Surrogate-model predictions (not first-principles results).

| Compound | Space group | System | Theory | E_vac − E_VBM [eV] |
|---|---|---|---|---|
| Y2Ti4O11(1 0 0) surface | C2/c | from the bulk band edges | ML-r2SCAN | 7.14 |
| GeMoSO8 | Pna21 | (100) surface, from the bulk band edges | ML-r2SCAN | 9.17 |
| YbSiAs2 | I-42d | (112) surface, from the bulk band edges | ML-r2SCAN | 4.18 |
| FrLiCdP2O7 | Pmc21 | (010) surface, from the bulk band edges | ML-HSE06 | 7.18 |
| GaO(0001) surface | P63/mmc | from the bulk band edges | ML-r2SCAN+rVV10 | 6.37 |
| As4O6(10-10) surface | P63/mmc | from the bulk band edges | ML-HSE06 | 6.79 |
| Al3ReO8(1 0 2) surface | C2/c | from the bulk band edges | ML-HSE06 | 8.90 |
| CuGa7Si8O28(1 -1 0) surface | P1 | from the bulk band edges | ML-r2SCAN+U | 8.01 |
| Sr2Sn(1 0 1) surface | Pnma | from the bulk band edges | ML-r2SCAN | 2.96 |
| Ca2As2Te6(0 1 0) surface | P21/c | from the bulk band edges | ML-HSE06 | 5.48 |
| Bi3FeNb12O36(3 2 3) surface | P1 | from the bulk band edges | ML-r2SCAN | 7.29 |
| TiSe3(0 1 0) surface | P21/m | from the bulk band edges | ML-HSE06 | 5.19 |